Estimates, from a fitted model

Meanwhile, the ML-estimated volume modulus of Fe<sub>0.95</sub>Co<sub>0.05</sub>Te<sub>0.92</sub> is 28.7 GPa. Meanwhile, the ML-estimated volume modulus of Al<sub>2</sub>Si<sub>0.935</sub>O<sub>4.408</sub>F<sub>1.4</sub>H<sub>0.6</sub> is 142 GPa. Meanwhile, the ML-estimated volume modulus of GdRh<sub>3</sub>C<sub>0.49</sub>B<sub>0.51</sub> is 166 GPa. Meanwhile, the ML-estimated volume modulus of Rb4Zr3Mo6Se2O32 is 33.2 GPa.